Estimated by a model fitted to DFT

| crystal | space group | case | method | remark | result |
|---|---|---|---|---|---|
| 4H-SiC | - | complex of substitutional scandium on the silicon sublattice and a copper atom at an interstitial site | ML-predicted HSE06 | shallow levels aren't counted | location of ε(+1/0) above the valence band edge 0.19 eV |
| monoclinic HfO2 | P21/c | Si on the O sublattice as a nearest neighbour of Zr occupying one Hf site | ML-estimated HSE06 | shallow levels aren't counted | location of ε(+4/+2) above the valence band edge 2.66 eV |
| diamond cubic Si | Fd-3m | nitrogen interstitial beside silver replacing a silicon atom | ML-HSE06 | shallow levels aren't counted | +1/0 charge-state transition energy above the VBM 0.21 eV |
| α-Al2O3 | - | Be on the Al sublattice adjacent to Nb on the Al sublattice | estimated HSE06 | shallow levels aren't counted | transition level above valence band (-2/-3) 8.1 eV |
| HfZrO4 | Pc | Al_Zr-Na_i pair, an ordered alloy | ML-estimated HSE06 | shallow levels aren't counted | location of ε(0/-1) above the valence band edge 5.55 eV |
| wurtzite GaN | - | In on Ga's site next to interstitial Fe | ML-estimated HSE06 | shallow levels aren't counted | +1/0 level, VBM-referenced 2.6 eV |
| α-quartz SiO2 | - | nearest-neighbor pair of a Si interstitial and substitutional Mg on the Si sublattice | ML-HSE06 | shallow levels aren't counted | -1/-2 thermodynamic level (from VBM) 6.71 eV |
| β-Ga2O3 | C2/m | nearest-neighbour pair of Hf on the Ga sublattice and substitutional Te on the O site | ML-predicted HSE06 | shallow levels aren't counted | energy of the +3/+1 transition above the valence band top 1.31 eV |
| periclase (MgO) | - | Ga_Mg-Cl_i complex | surrogate HSE06 | shallow levels aren't counted | (+1/0) level measured from the valence band maximum 3.75 eV |
| cubic Y2O3 | - | complex of In at an Y site and Na at an Y site | surrogate HSE06 | shallow levels aren't counted | E(-1/-2) − E_VBM 1.2 eV |